Estimated by a model fitted to DFT

{"formula": "C-type Y2O3", "case": "potassium-lanthanum pair (K_Y–La_Y)", "xc": "ML-estimated HSE06", "binding energy (positive if they attract) (between neutral defects) [eV]": 0.18}
{"formula": "rutile GeO2", "sg": "P42/mnm", "case": "Ga on Ge's site next to interstitial Ni", "xc": "estimated HSE06", "binding energy (positive if they attract) (between neutral defects) [eV]": 3.51}